Rough figures, taken from calculations and perturbed at random.

Our approximate HSE06+SOC estimate of the electron barrier height shift for P for Si in the film (site 19, with 7 Ti, 1 Ge and 1 Si as neighbours) at a contact of amorphous Ti0.50(Si,Ge)0.50 on Si0.5Ge0.5, wide sample 3 is 0.10 eV.
Q: What is the approximate r2SCAN (Ansatz, on VASP's structure) electron barrier height shift for an atom of arsenic inserted among 4 Ti and 4 Si neighbours in a void of the amorphous Ti0.50Si0.50 contact film on Si (sample no. 17, site no. 3)? A: about 0.00 eV.
For the electron barrier height shift for the Si0.5Ge0.5/amorphous Ti0.50(Si,Ge)0.50 interface (sample 15) with As in place of Si at site 1 of layer 1 (neighboring atoms: 3 Ge and 1 Si), the approximate HSE06 (VASP, unrelaxed) value is about -0.7 eV.
For the electron barrier height shift for As for Si in plane 2 (site 1, with 1 Ti and 4 Si as neighbours) at a contact of amorphous Ti0.50Si0.50 on Si, sample 11, the approximate HSE06+SOC value is -0.06 eV.
Our approximate r2SCAN (Ansatz, on VASP's structure) estimate of the electron barrier height shift for the Si0.5Ge0.5/amorphous Ti0.62(Si,Ge)0.38 interface (sample 1) with B in place of Si at site 1 of layer 3 (neighboring atoms: 2 Ge and 2 Si) is about 0.46 eV.
The approximate r2SCAN (Ansatz, on VASP's structure) value of the electron barrier height shift for the Si0.5Ge0.5/amorphous Ti0.50(Si,Ge)0.50 interface (sample 12) with P in place of Si at site 1 of layer 3 (neighboring atoms: 2 Ge and 2 Si) is -0.9 eV.
